film of Pt(100) on hexagonal BN(0001), coincidence cell 2 by ML-r²SCAN+rVV10 with HSE06 band edges (remark: this method failed a lab check) → Schottky barrier to the conduction band 3.68 eV
P-3m1 ZrTe2(0001) on Pnma MoO3(100) by ML-r²SCAN+rVV10 with HSE06 band edges (remark: this method failed a lab check) → Schottky barrier to the conduction band 0.32 eV
P6/mmm YGa2(10-11) on I-42m Cu2CdSnS4(103) by ML-r²SCAN+rVV10 with HSE06 band edges (remark: this method failed a lab check) → Schottky barrier to the conduction band 0.22 eV
Fm-3m Al(100) on Ia-3 Sc2O3(110) by ML-r²SCAN+rVV10 with HSE06 band edges (remark: this method failed a lab check) → Schottky barrier to the conduction band 1.25 eV
Pm-3m NiAl(110) on Pnnm InS(010) by ML-r²SCAN+rVV10 with HSE06 band edges (remark: this method failed a lab check) → Schottky barrier to the conduction band 0.73 eV
film of ScPt3(110) on ScF3(110) by ML-r²SCAN+rVV10 with HSE06 band edges (remark: this method failed a lab check) → Schottky barrier to the conduction band 2.42 eV
film of TiSi(001) on ZrS3(001) by ML-r²SCAN+rVV10 with HSE06 band edges (remark: this method failed a lab check) → Schottky barrier to the conduction band 0.19 eV
film of ScAs(100) on ferroelectric orthorhombic HfO2(100) by ML-r²SCAN+rVV10 with HSE06 band edges (remark: this method failed a lab check) → Schottky barrier to the conduction band 1.84 eV
film of Al(100) on Pr2O2S(0001), coincidence cell 2 by ML-r²SCAN+rVV10 with HSE06 band edges (remark: this method failed a lab check; 4f levels left out) → Schottky barrier to the conduction band 0.75 eV
P6/mmm LaZn5(0001) on F-43m GaP(110) by ML-r²SCAN+rVV10 with HSE06 band edges (remark: this method failed a lab check) → Schottky barrier to the conduction band 1.19 eV
film of Pd(110) on YCuO2(11-20) by ML-r²SCAN+rVV10 with HSE06 band edges (remark: this method failed a lab check) → Schottky barrier to the conduction band 2.52 eV
film of AuSn4(010) on BAs(100) by ML-r²SCAN+rVV10 with HSE06 band edges (remark: this method failed a lab check) → Schottky barrier to the conduction band 1.55 eV
film of Nb3B4(001) on GaSb(110) by ML-r²SCAN+rVV10 with HSE06 band edges (remark: this method failed a lab check) → Schottky barrier to the conduction band 0.57 eV
film of PtSe2(0001) on rhombohedral LaAlO3(11-20) by ML-r²SCAN+rVV10 with HSE06 band edges (remark: this method failed a lab check) → Schottky barrier to the conduction band 2.62 eV
P-3m1 PtSe2(0001) on Cmcm Ca3Ge2O7(100) by ML-r²SCAN+rVV10 with HSE06 band edges (remark: this method failed a lab check) → Schottky barrier to the conduction band 3.34 eV
film of Ni3Se2(10-11) on tetragonal PbTiO3(210) by ML-r²SCAN+rVV10 with HSE06 band edges (remark: this method failed a lab check) → Schottky barrier to the conduction band 1.13 eV